Estimates for ideal, clean interfaces

ML-r2SCAN+rVV10 run on VC(001) (rock salt structure)/Al3Sc(111) interface (remark: this method has passed no lab check, and failed one on pairs that react) finished: work of interfacial separation per unit area = 2.25 J m-2